Learned estimates of DFT results for materials that may not exist:

ML-r2SCAN with HSE06's shift gives melt-quenched amorphous 65.4GeO2-25.8Bi2O3-8.8SiO2 (mol%) (remark: a learned potential made the glass; this method failed a lab check) an estimated Eg (Tauc) of 4.12 eV.
ML-r2SCAN with HSE06's shift predicts that melt-quenched amorphous 94Ta2O5-6Sc2O3 (mol%) (remark: a learned potential made the glass; this method failed a lab check) has an estimated Eg (Tauc) of 4.68 eV.
ML-r2SCAN with HSE06's shift predicts that melt-quenched amorphous Si0.44Bi0.3Ti0.26O1.278N0.382 (remark: a learned potential made the glass; this method failed a lab check) has an estimated Eg (Tauc) of 3.41 eV.
ML-r2SCAN with HSE06's shift gives melt-quenched amorphous 87TeO2-13La2O3 (mol%) (remark: a learned potential made the glass; this method failed a lab check) an estimated Eg (Tauc) of 3.73 eV.